At the ML-r2SCAN level, Ir3Sc4 in R-3m shows a Young's modulus (Y) of 138 GPa.
According to ML-r2SCAN, HfNbNiAl5 in I4mm has a T_MFA of 94 K.
According to ML-r2SCAN, CoBiO2Cl in Cmcm has a phonon contribution to the Helmholtz free energy (T = 100 K) of 42.9 meV atom⁻¹.
According to ML-r2SCAN shifted to the HSE06 gap, Y2SnUO8 in I-4 has a refractive index at 589 nm (E ⊥ c) of 2.18.